Estimates for ideal, clean interfaces

{"compound": "NiSi₂(111) on top of Si(111)", "method": "ML-estimated r2SCAN+rVV10", "remark": "this method failed a lab check: work of separation", "interfacial work of separation [J/m²]": 2.81}
{"compound": "KTbS₂(0001) on top of trigonal La₂O₃(011̄1)", "method": "ML-estimated r2SCAN+rVV10", "interfacial work of separation [J/m²]": 0.34}
{"compound": "Fm-3m LaMg3(100) on I-4 Cu2ZnSnS4(100)", "method": "ML-estimated r2SCAN+rVV10", "remark": "this method failed a lab check: work of separation", "interfacial work of separation [J/m²]": 2.59}
{"compound": "R-3m Bi(01-12) on Fmmm Cs2P3(001)", "method": "ML-estimated r2SCAN+rVV10", "remark": "this method failed a lab check: work of separation", "interfacial work of separation [J/m²]": 0.25}
{"compound": "film of NiAl(110) on orthorhombic perovskite-type LaGaO₃(010)", "method": "ML-estimated r2SCAN+rVV10", "remark": "this method failed a lab check: a work of adhesion's change between two substrates", "interfacial work of separation [J/m²]": 2.02}
{"compound": "Ag(110) on top of Cu(110)", "method": "ML-estimated r2SCAN+rVV10", "interfacial work of separation [J/m²]": 2.36}
{"compound": "Pnnm CuSe2(010) on I4/mcm Ir3Si(001)", "method": "ML-estimated r2SCAN+rVV10", "interfacial work of separation [J/m²]": 2.43}
{"compound": "PrMg₂(100) on top of VN(100)", "method": "ML-estimated r2SCAN+rVV10", "interfacial work of separation [J/m²]": 2.03}
{"compound": "Mg(0001) on top of WB(001)", "method": "ML-estimated r2SCAN+rVV10", "interfacial work of separation [J/m²]": 2.53}
{"compound": "P63mc CdS(10-10) on I4/mmm Ba2SnO4(001)", "method": "ML-estimated r2SCAN+rVV10", "interfacial work of separation [J/m²]": 0.67}
{"compound": "TiRe(110) on top of Co₂Al₉(101)", "method": "ML-estimated r2SCAN+rVV10", "interfacial work of separation [J/m²]": 4.29}
{"compound": "MoSe₂(0001) on top of Na₃As(0001)", "method": "ML-estimated r2SCAN+rVV10", "interfacial work of separation [J/m²]": 0.4}
{"compound": "film of Al(111) on δ-MoN-type MoN(0001)", "method": "ML-estimated r2SCAN+rVV10", "remark": "this method has passed no lab check, and failed one on pairs that react", "interfacial work of separation [J/m²]": 3.09}
{"compound": "TiSi₂(111) (Fddd) on top of TaN(101̄0) (P6̄m2)", "method": "ML-estimated r2SCAN+rVV10", "interfacial work of separation [J/m²]": 1.53}
{"compound": "film of Os(0001) on α-MoB-type MoB(112)", "method": "ML-estimated r2SCAN+rVV10", "remark": "this method has passed no lab check, and failed one on pairs that react", "interfacial work of separation [J/m²]": 5.32}
{"compound": "V(100) on top of tetragonal BaTiO₃(100)", "method": "ML-estimated r2SCAN+rVV10", "remark": "this method failed a lab check: work of separation", "interfacial work of separation [J/m²]": 3.23}
{"compound": "film of Ag(111) on C40-type TaSi₂(0001)", "method": "ML-estimated r2SCAN+rVV10", "remark": "this method has passed no lab check, and failed one on pairs that react", "interfacial work of separation [J/m²]": 2.3}
{"compound": "WSi₂(001) on top of YScO₃(001)", "method": "ML-estimated r2SCAN+rVV10", "remark": "this method failed a lab check: work of separation", "interfacial work of separation [J/m²]": 2.22}
{"compound": "Ba₃SnO(111) on top of Bi₂O₂Te(101)", "method": "ML-estimated r2SCAN+rVV10", "remark": "this method failed a lab check: work of separation", "interfacial work of separation [J/m²]": 1.71}
{"compound": "Ti₂N(111) on top of Ag(110)", "method": "ML-estimated r2SCAN+rVV10", "interfacial work of separation [J/m²]": 2.55}
{"compound": "Rh(001) on SiC(110) (zinc blende structure)", "method": "ML-estimated r2SCAN+rVV10", "remark": "this method failed its lab check", "interfacial work of separation [J/m²]": 4.21}
{"compound": "BiTaO₄(010) on top of polar orthorhombic ZrO₂(210)", "method": "ML-estimated r2SCAN+rVV10", "interfacial work of separation [J/m²]": 1.15}
{"compound": "CdP₂(110) on top of ZnO(112̄0)", "method": "ML-estimated r2SCAN+rVV10", "interfacial work of separation [J/m²]": 0.73}
{"compound": "CoAl(110) on top of LaGaO₃(001)", "method": "ML-estimated r2SCAN+rVV10", "remark": "this method failed a lab check: work of separation", "interfacial work of separation [J/m²]": 1.48}
{"compound": "AlF₃(112̄0) on top of Rb₂PtCl₆(110)", "method": "ML-estimated r2SCAN+rVV10", "interfacial work of separation [J/m²]": 0.52}
{"compound": "C2/c Ta6S(100) on Cmc21 Si2N2O(100)", "method": "ML-estimated r2SCAN+rVV10", "remark": "this method failed a lab check: work of separation", "interfacial work of separation [J/m²]": 3.33}
{"compound": "Cmcm NiB(110) on Pnma CoB(110)", "method": "ML-estimated r2SCAN+rVV10", "interfacial work of separation [J/m²]": 4.8}
{"compound": "Cu₃Ge(100) on top of hexagonal La(0001)", "method": "ML-estimated r2SCAN+rVV10", "interfacial work of separation [J/m²]": 2.49}
{"compound": "A15 W(111) on top of YH₂(111)", "method": "ML-estimated r2SCAN+rVV10", "interfacial work of separation [J/m²]": 3.17}
{"compound": "Pm-3n W(110) on I41/a SrMoO4(101)", "method": "ML-estimated r2SCAN+rVV10", "remark": "this method failed a lab check: work of separation", "interfacial work of separation [J/m²]": 1.17}
{"compound": "film of Sb(0001) on scheelite-type CaMoO₄(112)", "method": "ML-estimated r2SCAN+rVV10", "remark": "this method failed a lab check: a work of adhesion's change between two substrates", "interfacial work of separation [J/m²]": 0.3}
{"compound": "CdSnAs₂(101) on top of InGaO₃(101̄0)", "method": "ML-estimated r2SCAN+rVV10", "interfacial work of separation [J/m²]": 0.54}